Estimated by a model fitted to DFT

According to surrogate HSE06, Be on Si's site next to Hf on C's site in 4H-SiC has an association energy for Be_Si(-2) + Hf_C(+1) → Be_Si–Hf_C(-1) of 2.59 eV.
At the surrogate HSE06 level, Ga at a site normally held by Al and N on the O sublattice on neighbouring sites in theta-Al2O3 shows a binding energy with the Fermi level at the conduction band's bottom of 0.17 eV.
At the ML-predicted HSE06 level, magnesium substituting for gallium paired with a potassium interstitial in wurtzite GaN shows a binding energy for E_F pinned at the valence band's top of 0.54 eV.
According to ML-predicted HSE06, a nearest-neighbor pair of S substituting for O and a K atom occupying a Hf site in monoclinic HfO2 in P21/c (remark: shallow levels aren't counted) has a transition level above valence band (+3/+1) of 1.68 eV.
At the estimated HSE06 level, tantalum in place of one aluminum atom beside substitutional beryllium on the aluminum sublattice in wurtzite AlN shows a binding energy of the complex formed via Be_Al(-1) + Ta_Al(+1) → Be_Al–Ta_Al(0) of 0.75 eV.